Estimates for ideal, clean interfaces

Au (001) in contact with SrMoO3 (110)
functional: estimated r2SCAN+rVV10
remark: this method has passed no lab check, and failed one on pairs that react
work of separation: 1.42 J/m²

HfB2 (0001) [P6/mmm]/ScGe (111) [Cmcm]
functional: estimated r2SCAN+rVV10
work of separation: 3.62 J/m²